Machine-learning estimates, not calculations

| Crystal | Space group | System | Theory | Remark | (-1/-2) level measured from the valence band maximum [eV] |
|---|---|---|---|---|---|
| HfO2 | Pca21 | As on the O sublattice paired with Ti at a site normally held by Hf at nearest-neighbour distance | estimated HSE06 | shallow levels aren't counted | 4.23 |